Compound & Functional & Valence offset (film less substrate) [eV] \\
\hline
P6$_{3}$mc zinc oxide (0001)A/Fm$\bar{3}$m strontium sulfide (100) heterointerface & ML-r2SCAN+rVV10 with HSE06 band edges & -0.54 \\
F$\bar{4}$3m indium arsenide (110)/Pnma germanium monosulfide (100) heterointerface, fit 2 & ML-r2SCAN+rVV10 with HSE06 band edges & 0.02 \\
I4$_{1}$/amd calcium chromate (110)/P2$_{1}$/c Ba$_{2}$Bi$_{2}$O$_{5}$(100) heterointerface & ML-r2SCAN+rVV10 with HSE06 band edges & -2.25 \\
Pa$\bar{3}$ platinum diphosphide (100)/I$\bar{4}$2d copper indium sulfide (110) heterointerface, fit 2 & ML-r2SCAN+rVV10 with HSE06 band edges & 0.13 \\
Cmc2$_{1}$ barium magnesium fluoride (010)/R$\bar{3}$m antimony telluride (0001) heterointerface & ML-r2SCAN+rVV10 with HSE06 band edges & -5.23 \\
P63mc InN(10-10) on P42/mnm SnO2(101) & ML-r2SCAN+rVV10 with HSE06 band edges & 1.66 \\
Fm-3m NaF(100) on Fdd2 Sr3As4(110) & ML-r2SCAN+rVV10 with HSE06 band edges & -5.54 \\
Pnma antimony selenide (100)/I$\bar{4}$2d silver aluminum telluride (101) heterointerface & ML-r2SCAN+rVV10 with HSE06 band edges & -0.49 \\